Estimated by a model fitted to DFT

According to estimated r2SCAN+rVV10, Sr<sub>4</sub>As<sub>2</sub>O (001) on top of SmSF (001) has an ideal work of separation of 0.57 J/m².

At the estimated r2SCAN+rVV10 level, LaPt<sub>2</sub> (111) on top of ZnSe (110) (remark: this method failed a lab check: work of separation) shows an ideal work of separation of 1.5 J/m².

At the estimated r2SCAN+rVV10 level, TaSe<sub>3</sub> (001) on top of trigonal La<sub>2</sub>O<sub>3</sub> (0001) (remark: this method failed a lab check: work of separation) shows an ideal work of separation of 0.49 J/m².

According to estimated r2SCAN+rVV10, NiAl(110) on LaGaO3(120) (orthorhombic perovskite structure) (remark: this method failed a lab check: a work of adhesion's change between two substrates) has an ideal work of separation of 0.99 J/m².

According to estimated r2SCAN+rVV10, TaSi<sub>2</sub> (10-10) on top of KZnF<sub>3</sub> (110) (remark: this method failed a lab check: work of separation) has an ideal work of separation of 1.23 J/m².

According to estimated r2SCAN+rVV10, ScAl<sub>3</sub> (100) on top of SrCaGe (001) (remark: this method failed a lab check: work of separation) has an ideal work of separation of 1.31 J/m².

At the estimated r2SCAN+rVV10 level, NiSi<sub>2</sub> (110) on top of SrTa<sub>2</sub>O<sub>6</sub> (100) (remark: this method failed a lab check: work of separation) shows an ideal work of separation of 1.09 J/m².

At the estimated r2SCAN+rVV10 level, LaCd (100) on top of CuInS<sub>2</sub> (101) (remark: this method failed a lab check: work of separation) shows an ideal work of separation of 2.47 J/m².